Estimates for ideal, clean interfaces

## cubic Cr (110) grown on cubic PdAs2 (110)
surrogate r2SCAN+rVV10 results
work of separation: 3.03 J/m²

## hexagonal NiAs (10-10) grown on hexagonal AlB2 (0001)
surrogate r2SCAN+rVV10 results
work of separation: 1.82 J/m²

## I4/mcm W2B(001) on P4mm BaTiO3(100)
surrogate r2SCAN+rVV10 results
remark: this method failed a lab check: work of separation
work of separation: 4.06 J/m²

## tetragonal Ta5Si3 (110) grown on tetragonal Sn (110)
surrogate r2SCAN+rVV10 results
work of separation: 2.95 J/m²